Surrogate-model predictions

ML-estimated r2SCAN+rVV10 run on zirconium ditelluride (0001) [P-3m1]/yttrium monosilicide (001) [Cmcm] stack finished: work of separation = 0.9 J m⁻²
ML-estimated r2SCAN+rVV10 run on Pbcn Mo2C(010) on Fm-3m AcH2(110) finished: work of separation = 1.95 J m⁻²
ML-estimated r2SCAN+rVV10 run on pentatitanium trisilicide (10-10) [P6_3/mcm]/YIr2(110) [Fd-3m] stack finished: work of separation = 5.74 J m⁻²
ML-estimated r2SCAN+rVV10 run on titanium digermanide (010) [Fddd]/LaGa2(0001) [P6/mmm] stack finished: work of separation = 2.3 J m⁻²
ML-estimated r2SCAN+rVV10 run on P4/mmm FePt(001) on P42/mnm RuO2(101) finished: work of separation = 3.62 J m⁻²
ML-estimated r2SCAN+rVV10 run on tantalum diboride (10-11) [P6/mmm]/molybdenum disulfide (0001) [P6_3/mmc] stack (remark: this method failed a lab check: work of separation) finished: work of separation = 0.48 J m⁻²
ML-estimated r2SCAN+rVV10 run on R-3m NaScO2(10-14) on P42/mnm MgSb2O6(001) finished: work of separation = 1.69 J m⁻²
ML-estimated r2SCAN+rVV10 run on Pm-3n Nb3Pt(110) on P4/mmm K2PdCl4(001) (remark: this method failed a lab check: work of separation) finished: work of separation = 1.89 J m⁻²
ML-estimated r2SCAN+rVV10 run on YPt3(111) [Pm-3m]/dicalcium silicate (010) [Pnma] stack (remark: this method failed a lab check: work of separation) finished: work of separation = 1.42 J m⁻²
ML-estimated r2SCAN+rVV10 run on Pd(001) on BaWO4(101) (scheelite structure) (remark: this method failed a lab check: a work of adhesion's change between two substrates) finished: work of separation = 0.72 J m⁻²
ML-estimated r2SCAN+rVV10 run on NbRh3(110) [Pm-3m]/PrMg(110) [Pm-3m] stack finished: work of separation = 3.94 J m⁻²
ML-estimated r2SCAN+rVV10 run on Ti2InN(0001) [P6_3/mmc]/niobium tetratelluride (111) [P4/mcc] stack finished: work of separation = 2.88 J m⁻²
ML-estimated r2SCAN+rVV10 run on Ge2ON2(110) [Cmc2_1]/boron suboxide (01-12) [R-3m] stack finished: work of separation = 3.52 J m⁻²
ML-estimated r2SCAN+rVV10 run on R-3m Ca2Pt3O8(0001) on Fm-3m SnF3(111) finished: work of separation = 1.2 J m⁻²
ML-estimated r2SCAN+rVV10 run on P42/mnm TaO2(100) on C2/m NbAs2(10-1) finished: work of separation = 0.73 J m⁻²
ML-estimated r2SCAN+rVV10 run on dinickel silicide (101) [Pnma]/indium tantalate (010) [P2/c] stack (remark: this method failed a lab check: work of separation) finished: work of separation = 1.74 J m⁻²